Estimates, from a fitted model

# ML-estimated ionization energy [electron volts]; ML-estimated volume per atom [Å³]
tellurium(II) chloride | 6.6 29.7
silver zirconium selenide Ag₂ZrSe₃ | 5.8 23.0
GePHO3 | 8.1 14.00
RbNaSnAuCl₇ | 7.5 27.9
Tl₂Cu₃I₂Br₆ | 6.3 30.7
silver magnesium phosphide AgMgP | 4.8 17.99
Sn3P4 | 5.1 22.5
Cs₃Sb₂I₈.₉₈Cl₀.₀₂ | 5.7 46.2